Estimated by a model fitted to DFT

When the nearest-neighbour configuration of the Mg_Hf substitutional defect and a single K atom replacing Hf in ferroelectric orthorhombic HfO2 is calculated with surrogate HSE06, the energy lowering upon pairing, K_Hf(-3) + Mg_Hf(-2) → K_Hf–Mg_Hf(-5) is -0.65 eV.
When Zn on the Ge sublattice adjacent to S substituting for Ge in diamond-cubic Ge is calculated with estimated HSE06, the binding energy of the 0 complex is 1.73 eV.
We ran ML-predicted HSE06 on the nearest-neighbour configuration of the Hf-on-Zn substitution and the Mn-on-Zn substitution in InGaZnO4 (P2/m) (an ordered alloy) and found that its energy lowering upon pairing, Hf_Zn(+2) + Mn_Zn(+1) → Hf_Zn–Mn_Zn(+3) is -0.36 eV.
When the Ga_Si-Sc_Si complex in α-quartz SiO2 is calculated with surrogate HSE06, the energy gain upon Ga_Si(0) + Sc_Si(+1) → Ga_Si–Sc_Si(+1) is 1.03 eV.
We ran ML-HSE06 on the interstitial Be atom in charge state 0 in Si (diamond-cubic) and found that its migration barrier is 0.64 eV.
We ran estimated HSE06 on the interstitial Na atom in charge state +1 in ZrO2 (P42/nmc) (tetragonal) and found that its long-range migration barrier is 1.89 eV.
We ran ML-HSE06 on W on interstitial sites [0] in θ-Al2O3 and found that its energy barrier for diffusion (excluding formation) is 0.84 eV.
When the nearest-neighbour configuration of O on the P sublattice and the F-on-P substitution in zinc-blende InP (F-43m) is calculated with surrogate HSE06, the charge-conserving binding energy for F_P(0) + O_P(+1) → F_P–O_P(+1) is 0.76 eV.
We ran ML-predicted HSE06 on mobile interstitial Si in charge state 0 in β-Ga2O3 and found that its diffusion barrier is 0.62 eV.